Learned estimates of DFT results for real and hypothetical materials (not first-principles results):

ML-r²SCAN+rVV10 run on bilayer Ta2RuSe2 (remark: this method failed a lab check) finished: energy per unit area required to separate the layers = 0.40 J/m^2
ML-r²SCAN+rVV10 run on Pb3Sn5S12 [Ia-3d], neutral Sn vacancy, Sn-rich finished: defect formation enthalpy ΔHf = 0.9 eV
ML-r²SCAN+U+rVV10 run on Mg(BF4)F (1 0 0) [C2/c, #15] finished: surface formation energy = 0.4 J/m^2
ML-r²SCAN+rVV10 with HSE06 band edges run on MgSe(100)/AlN(10-10) junction finished: VBO (MgSe − AlN) = 1.1 eV
ML-DFT (r2SCAN) run on Hf2ON2 (0 1 0) [Ibca, #73] finished: ionization energy = 5.1 eV
ML-hybrid DFT (HSE06) run on non-crystalline Al22.3Si11Y4.5O62.2 (remark: a learned potential made the glass) finished: predicted Eg including tail states = 5.5 eV
ML-DFT (r2SCAN) run on chromium diboride [R-3m, #166] finished: bulk resistivity at room temperature = 12 micro-ohm cm
ML-DFT (r2SCAN) run on Ni10AgSn2S20 [Fd-3m, #227] finished: predicted band-gap energy = 0.0 eV
ML-r²SCAN with HSE06 band edges run on strontium thorate [I4/mcm, #140], niobium at the thorium position (Nb(Th)) (remark: further charges may be stable) finished: (−/0) CTL above the VBM = 4.5 eV
ML-r²SCAN+rVV10 with HSE06 band edges run on monolayer BiOCl on Ru(0001) (remark: this method failed a lab check) finished: Schottky barrier height for electrons = -0.3 eV
ML-r²SCAN+rVV10 run on amorphous Si82Li11B7 oxide (remark: a learned potential made the glass) finished: E_form = -2.9 eV per atom
ML-r²SCAN+U run on Zn2CoCrO4 [P-3m1] finished: modulus of rigidity (G) = 62 GPa